Estimates for ideal, clean interfaces

Os(10$\bar{1}$0)/Nb$_{5}$Se$_{4}$(100) interface
functional: ML-estimated r2SCAN+rVV10
work of separation: 2.52 J/m²

NdMg$_{2}$(111)/MgAg(100) interface
functional: ML-estimated r2SCAN+rVV10
work of separation: 1.94 J/m²

Ir(001)/TiSi(210) interface
functional: ML-estimated r2SCAN+rVV10
remark: this method has passed no lab check, and failed one on pairs that react
work of separation: 5.17 J/m²

Sr$_{2}$Ru$_{3}$O$_{10}$(10$\bar{1}$)/CuS$_{2}$(100) interface
functional: ML-estimated r2SCAN+rVV10
work of separation: 1.07 J/m²

Pt(100)/TlBiS$_{2}$(01$\bar{1}$2) interface
functional: ML-estimated r2SCAN+rVV10
remark: this method failed a lab check: work of separation
work of separation: 2.26 J/m²

ZnSnF$_{6}$(01$\bar{1}$2)/GdTaO$_{4}$(001) interface
functional: ML-estimated r2SCAN+rVV10
work of separation: 1.53 J/m²

Ag(001) on CoSi2(110) (fluorite structure)
functional: ML-estimated r2SCAN+rVV10
remark: this method has passed no lab check, and failed one on pairs that react
work of separation: 2.28 J/m²

Cmcm VB(010) on R-3m RbSmO2(10-14)
functional: ML-estimated r2SCAN+rVV10
remark: this method failed a lab check: work of separation
work of separation: 1.43 J/m²

Ta$_{2}$Se$_{3}$(10$\bar{1}$)/Mo$_{3}$B$_{2}$(201) interface
functional: ML-estimated r2SCAN+rVV10
work of separation: 1.4 J/m²

VRh$_{3}$(110)/SrTiN$_{2}$(001) interface
functional: ML-estimated r2SCAN+rVV10
remark: this method failed a lab check: work of separation
work of separation: 2.37 J/m²

NdSe$_{2}$(100)/Cu$_{2}$HgSiS$_{4}$(010) interface
functional: ML-estimated r2SCAN+rVV10
work of separation: 0.37 J/m²

Fe(100)/ZnSe(100) interface
functional: ML-estimated r2SCAN+rVV10
remark: this method failed a lab check: work of separation
work of separation: 1.56 J/m²